Estimated by a model fitted to DFT

Cmcm ZrSi(111) on P21212 Pd7Se4(100); ML-r²SCAN+rVV10; work of separation: 2.8 J/m²
Ti(0001) on top of AlNbO₄(110); ML-r²SCAN+rVV10 (remark: this method failed a lab check: work of separation); work of separation: 2.9 J/m²
Pm-3m Cu3Au(111) on Pnma GdGaO3(110); ML-r²SCAN+rVV10 (remark: this method failed a lab check: work of separation); work of separation: 1.3 J/m²
CoPt(101) on top of CuAu(110); ML-r²SCAN+rVV10; work of separation: 3 J/m²
IrGe₄(101̄1) on top of Pd(100); ML-r²SCAN+rVV10; work of separation: 3.4 J/m²
V₃Sb(110) on top of NiAl(110); ML-r²SCAN+rVV10; work of separation: 4.3 J/m²
film of La(001) on OsB₂(210); ML-r²SCAN+rVV10 (remark: this method has passed no lab check, and failed one on pairs that react); work of separation: 3.2 J/m²
Pm-3m VTc(110) on Cmcm NiB(111); ML-r²SCAN+rVV10; work of separation: 5 J/m²
Hf(0001) on MgWO4(−111) (wolframite structure); ML-r²SCAN+rVV10 (remark: this method failed a lab check: a work of adhesion's change between two substrates); work of separation: 2.9 J/m²
Au(100) on top of TbZn(100); ML-r²SCAN+rVV10; work of separation: 3.4 J/m²
NiSi₂(111) on top of PtSe₂(0001); ML-r²SCAN+rVV10; work of separation: 1 J/m²
LaMg₃(111) on top of AgI(110); ML-r²SCAN+rVV10 (remark: this method failed a lab check: work of separation); work of separation: 1.7 J/m²
film of Ce(111) on Mo-terminated SrMoO₃(001); ML-r²SCAN+rVV10 (remark: this method has passed no lab check, and failed one on pairs that react); work of separation: 2.9 J/m²
LaMg₃(100) on top of Cr₃C(011); ML-r²SCAN+rVV10; work of separation: 3 J/m²
AlTi₄N₃(0001) on top of rhombohedral Ga₂O₃(011̄2); ML-r²SCAN+rVV10 (remark: this method failed a lab check: work of separation); work of separation: 4.1 J/m²
ThGe(100) on top of Na₃OCl(100); ML-r²SCAN+rVV10 (remark: this method failed a lab check: work of separation); work of separation: 2.2 J/m²
Cr₂AlC(0001) on top of YSi(001); ML-r²SCAN+rVV10; work of separation: 3.2 J/m²
ScGe₂(010) on top of RbHoS₂(112̄0); ML-r²SCAN+rVV10 (remark: this method failed a lab check: work of separation); work of separation: 1 J/m²
P63/mmc Mg(0001) on R-3m KErS2(0001); ML-r²SCAN+rVV10 (remark: this method failed a lab check: work of separation); work of separation: 0.2 J/m²
film of Bi(0001) on WSi₂(101); ML-r²SCAN+rVV10 (remark: this method has passed no lab check, and failed one on pairs that react); work of separation: 1 J/m²
K₃OI(110) on top of MgH₂(100); ML-r²SCAN+rVV10; work of separation: 0.3 J/m²
Fm-3m InTe(111) on Pa-3 PdSb2(111); ML-r²SCAN+rVV10; work of separation: 1.8 J/m²
TiN(100) on top of Gd₂O₃(110); ML-r²SCAN+rVV10 (remark: this method failed a lab check: work of separation); work of separation: 1.5 J/m²
cubic CdSe(110) on top of CaMg₂N₂(0001); ML-r²SCAN+rVV10; work of separation: 0.7 J/m²